Q: What does ML-DFT (r2SCAN) give for W3Au on an a-HfO2 substrate (remark: a learned potential made the glass)?
A: The unrelaxed W_ad is 1.86 J/m^2.

Task: estimate the ML-r²SCAN+rVV10 with HSE06 band edges result for a tetragonal Hf3Ge2(111)/orthorhombic Ta3N5(001) stack (remark: this method failed a lab check).
Answer: electron Schottky barrier 0.10 eV

Q: What does ML-DFT (r2SCAN) give for Ba6Ga5O in R-3c?
A: The free-carrier plasma frequency is 1.41 eV.

Q: What does ML-r²SCAN+rVV10 give for a (101)-oriented surface of Ba5Ge3O in P4/ncc?
A: The work function φ is 2.20 eV.